# Values estimated by a neural network for materials that may not exist (not first-principles results)

ML-r2SCAN+U and HSE06 gives Rb3Mn2Cu4Ge2F23 (C2, monoclinic) a lattice contribution to the static dielectric constant of 4.9.
ML-r2SCAN+rVV10 shifted to the HSE06 gap gives ordered K0.75Na0.25I (I4/mmm, tetragonal) a direct optical absorption coefficient α at λ = 589 nm of 0.0 per μm.
ML-r2SCAN+U gives Cu2Mo6O17 (R-3c, rhombohedral) a bandwidth of the spin-wave dispersion of 39 meV.
ML-r²SCAN gives ZrPd3Al2 (Cmcm, orthorhombic) a R(450 nm) of 45.4 %.
ML-r2SCAN+rVV10 predicts that ordered RaTe0.5Se0.5 (R-3m, rhombohedral) has an electron eff. mass (ab plane) of 0.40 mₑ.
ML-r²SCAN predicts that a (10-1)-oriented Y13Rh2 surface (P-1, triclinic) has an isotropic part of the surface stress tensor (positive for tension) of 0.64 N/m.
ML-r2SCAN+U predicts that Fe6CoNiRhO12 (P21/m, monoclinic) has a net magnetization of 0.082 T.
ML-r²SCAN gives Ti3Ni2Al9 (Immm, orthorhombic) a crystallographic density D_x of 4.03 g/cc.
ML-r2SCAN+rVV10 predicts that SiAs (C2/m, monoclinic) has a vibrational free energy at 600 K of -104 meV atom⁻¹.
ML-r²SCAN predicts that Ca3Rh2Ga7 (R-3m, rhombohedral) has a R(450 nm) of 50.5 %.
ML-HSE06 gives Nb_Ta in Na4Ta3NbO12 (R3, rhombohedral) (remark: further charges may be stable) an acceptor level (−1/0) below E_c of 0.33 eV.
ML-r2SCAN+U and HSE06 gives Ba2GaVO6 (I4/mmm, tetragonal) a highest LO frequency of the IR-active modes of 717 cm-1.